Crystal & Symmetry & Theory & Remark & Result \\
\hline
(110) Ca8RbZn4 surface & I4/mmm & ML-r2SCAN & - & energy of adsorption of CO (r²SCAN meta-GGA) -1.50 eV \\
monolayer ZrSe3 on Ru(10-11) & - & ML-r2SCAN+rVV10 with HSE06 band edges & this method failed a lab check & Ec − EF at the interface 0.14 eV \\
amorphous La80B20 oxynitride with 50% N & - & ML-r2SCAN with HSE06's shift & a learned potential made the glass; this method failed a lab check & estimated Tauc optical gap 2.91 eV \\
BaCuGa2Pd & P4/nmm & ML-r2SCAN & - & plasma frequency ωp 4.47 eV \\
CuKMnTe2 & P3m1 & ML-r2SCAN & - & mh 0.61 m₀ \\
glassy 52.2SnO2·39.1WO3·8.7Ga2O3 & - & ML-r2SCAN & a learned potential made the glass & static dielectric constant 12.1 \\
C14H9CuN6Se & Ama2 & ML-r2SCAN+rVV10 & - & CBM effective mass 3.6 m₀ \\
Ca3O6P & Cm & ML-r2SCAN & - & formation energy per atom -2.93 eV atom⁻¹ \\